Estimates, from a fitted model

# ML-estimated thermal conductivity [W/(cm K)]; ML-estimated Debye temperature [K]; ML-estimated energy of formation [eV/atom]; ML-estimated fusion temperature [kelvin]
HfAlSi | 0.222 402 -0.60 1907
CuLuSb | 0.110 274 -0.67 1650
Y0.98Sc0.02VO4 | 0.092 477 -3.20 2075
Na$_{3}$Ni$_{2}$O$_{6}$Ta | 0.0323 492 -2.12 1809
LuAg3Se4 | 0.0416 166 -0.69 1096
NdMgSeO | 0.078 320 -2.51 1911
BaCe2PdO5 | 0.0233 343 -3.02 2225
hexagonal GdS$_{3}$ (P6$_{3}$/m) | 0.0264 265 -1.55 1425
PrNi$_{4}$P$_{2}$ | 0.107 415 -0.83 1617
SrNaGaS3 | 0.0160 280 -1.59 1222
tetragonal DyVS$_{4}$ (I4$_{1}$/amd) | 0.0290 269 -1.42 1561
Na8GeS6 | 0.0160 304 -1.21 1113
Mn$_{0.54}$Nb$_{0.46}$CoSb | 0.066 317 -0.29 1343
Nd$_{2}$CdO$_{4}$ | 0.0250 344 -3.01 1990
Dy0.03Y0.97C0.95 | 0.055 449 -0.55 2274
Sm2ZrTiO7 (Fd-3m) | 0.0151 507 -3.71 2264